Values estimated by a neural network for real and hypothetical materials (not calculations).

ML-r2SCAN+rVV10 run on RuTlH2Cl8 (P-1) finished: hole mass = 5.9 m_e
ML-r2SCAN meta-GGA run on O in the Cu matrix (T = 500 K) finished: free energy of segregation to grain boundaries = -0.87 eV
ML-r2SCAN+rVV10 run on amorphous Ti77Ta10Nb8Zr5 oxide (remark: a learned potential made the glass) finished: density = 4.59 g/cm³
ML-r2SCAN meta-GGA run on Cd4MgPb2BaO8 (I4/mmm) finished: estimated band gap = 0.28 eV